# Learned estimates of DFT results for known or invented materials

Crystal, Method, Remark, Electron barrier [eV]
TaIr on H-terminated diamond(111), ML-r²SCAN with HSE06 band edges, this method failed a lab check, 4.46
NiAs2 on a BeTe(110) substrate, ML-r²SCAN with HSE06 band edges, this method failed a lab check, 1.83
Hf2Au on O-terminated diamond(111), ML-r²SCAN with HSE06 band edges, this method failed a lab check, 3.34
"TiC on a Si(111) substrate, with Ba segregation", ML-r²SCAN with HSE06 band edges, this method failed a lab check, 0.30
Cu3Se2 on an AlN(0001) substrate, ML-r²SCAN with HSE06 band edges, this method failed a lab check, 2.15
RuAl on a c-BN(110) substrate, ML-r²SCAN with HSE06 band edges, this method failed a lab check, 3.04
YIr2 on a GaSb(110) substrate, ML-r²SCAN with HSE06 band edges, this method failed a lab check, 0.28
Zr3Co on a GaN(000-1) substrate, ML-r²SCAN with HSE06 band edges, this method failed a lab check, 0.44
"Yb3Ge5 on a Si(001) substrate, with Pt segregation", ML-r²SCAN with HSE06 band edges, this method failed a lab check, 0.26
LaCu2 on a GaN(000-1) substrate, ML-r²SCAN with HSE06 band edges, this method failed a lab check, 1.05
Au on AlN(0001), ML-r²SCAN with HSE06 band edges, this method failed a lab check, 2.50
HfNi2Ga on 3C-SiC(001), ML-r²SCAN with HSE06 band edges, this method failed a lab check, 0.61
TaIr on an AlN(000-1) substrate, ML-r²SCAN with HSE06 band edges, this method failed a lab check, 2.36
Mo2N on a ZnO(000-1) substrate, ML-r²SCAN with HSE06 band edges, this method failed a lab check, 0.28
YZn12 on a Ge(001) substrate, ML-r²SCAN with HSE06 band edges, this method failed a lab check, 0.42
LaPt2 on a CdTe(110) substrate, ML-r²SCAN with HSE06 band edges, this method failed a lab check, -0.03
TaPd2 on a SiGe(001) substrate, ML-r²SCAN with HSE06 band edges, this method failed a lab check, 0.71
IrO2 on AlGaSb2(001), ML-r²SCAN with HSE06 band edges, this method failed a lab check, 0.80
HfNi2Ga on a GaAs(110) substrate, ML-r²SCAN with HSE06 band edges, this method failed a lab check, 0.51
"HfC on a Si(001) substrate, with S segregation", ML-r²SCAN with HSE06 band edges, this method failed a lab check, 0.30
RuZn3 on a GaN(0001) substrate, ML-r²SCAN with HSE06 band edges, this method failed a lab check, 1.20
"Nb3Ir on Si(001), with segregated Be", ML-r²SCAN with HSE06 band edges, this method failed a lab check, 0.44
Au2Ga on α-Ga2O3(11-20), ML-r²SCAN with HSE06 band edges, this method failed a lab check, 0.68
NbN on GaAs(001), ML-r²SCAN with HSE06 band edges, this method failed a lab check, 0.79
Pd2Ga on AlGaAs2(110), ML-r²SCAN with HSE06 band edges, this method failed a lab check, 0.97
Ti3AlC2 on an AlP(110) substrate, ML-r²SCAN with HSE06 band edges, this method failed a lab check, 0.46
LaB6 on an AlGaN2(10-10) substrate, ML-r²SCAN with HSE06 band edges, this method failed a lab check, 1.59
ZrRuSi on 3C-SiC(001), ML-r²SCAN with HSE06 band edges, this method failed a lab check, 0.38
PdSn3 on 4H-SiC(0001), ML-r²SCAN with HSE06 band edges, this method failed a lab check, 1.45
YSb on an AlGaN2(10-10) substrate, ML-r²SCAN with HSE06 band edges, this method failed a lab check, 1.79
ZrB2 on 6H-SiC(0001), ML-r²SCAN with HSE06 band edges, this method failed a lab check, 0.86
"Er5Si3 on a Si(111) substrate, with Hf segregation", ML-r²SCAN with HSE06 band edges, this method failed a lab check; 4f levels left out, 0.24